Machine-learning estimates, not calculations

- TmTl (110)/hexagonal MoTe2 (0001): estimated r2SCAN+rVV10 (remark: this method failed a lab check: work of separation) interfacial work of separation 1 J/m²